{"formula": "orthorhombic Pd2Pt2Cu", "sg": "Immm", "xc": "ML-r2SCAN meta-GGA", "current spin polarisation P [%]": 9}
{"formula": "cubic La12Ni6Ru", "sg": "Im-3", "xc": "ML-r2SCAN meta-GGA", "current spin polarisation P [%]": -3}